non-crystalline B$_{0.42}$Si$_{0.33}$Ge$_{0.17}$Mg$_{0.08}$O$_{1.71}$ by ML-DFT-r2SCAN (remark: a learned potential made the glass) -> static dielectric constant 4.4
amorphous Ge29As11Se47Te13 by ML-DFT-r2SCAN (remark: a learned potential made the glass) -> static dielectric constant 12
non-crystalline Te$_{0.87}$B$_{0.1}$Si$_{0.03}$ by ML-DFT-r2SCAN (remark: a learned potential made the glass) -> static dielectric constant 29
amorphous B44Si35Lu21 oxynitride with 25% N by ML-DFT-r2SCAN (remark: a learned potential made the glass) -> static dielectric constant 7.0
non-crystalline Si$_{0.66}$Hf$_{0.24}$Zr$_{0.1}$O$_x$ by ML-DFT-r2SCAN (remark: a learned potential made the glass) -> static dielectric constant 7.0
non-crystalline Si$_{0.89}$Hf$_{0.11}$O$_x$ by ML-DFT-r2SCAN (remark: a learned potential made the glass) -> static dielectric constant 4.5
non-crystalline Lu$_{0.51}$Hf$_{0.26}$La$_{0.16}$Si$_{0.07}$O$_{1.66}$ by ML-DFT-r2SCAN (remark: a learned potential made the glass) -> static dielectric constant 17
non-crystalline Se$_{0.64}$Sb$_{0.22}$Ge$_{0.08}$Te$_{0.06}$ by ML-DFT-r2SCAN (remark: a learned potential made the glass) -> static dielectric constant 19
amorphous Si81Ba14Al5 oxide by ML-DFT-r2SCAN (remark: a learned potential made the glass) -> static dielectric constant 5.7
non-crystalline Ge$_{0.56}$Zn$_{0.32}$P$_{0.12}$O$_{1.74}$ by ML-DFT-r2SCAN (remark: a learned potential made the glass) -> static dielectric constant 8
non-crystalline Ba$_{0.57}$Mg$_{0.43}$O$_x$ by ML-DFT-r2SCAN (remark: a learned potential made the glass) -> static dielectric constant 16
amorphous S41Ge25Si34 by ML-DFT-r2SCAN (remark: a learned potential made the glass) -> static dielectric constant 10
non-crystalline silicon barium oxynitride (Si$_{0.8}$Ba$_{0.2}$O$_{1.137}$N$_{0.442}$) by ML-DFT-r2SCAN (remark: a learned potential made the glass) -> static dielectric constant 8
non-crystalline Si$_{0.4}$C$_{0.4}$H$_{0.12}$O$_{0.08}$ (1.880 g/cm3) by ML-DFT-r2SCAN (remark: a learned potential made the glass) -> static dielectric constant 7.1
non-crystalline silicon strontium zirconium oxynitride (Si$_{0.66}$Sr$_{0.28}$Zr$_{0.06}$O$_{0.914}$N$_{0.537}$) by ML-DFT-r2SCAN (remark: a learned potential made the glass) -> static dielectric constant 10
amorphous Pb53Ti26La14W7 oxide by ML-DFT-r2SCAN (remark: a learned potential made the glass) -> static dielectric constant 22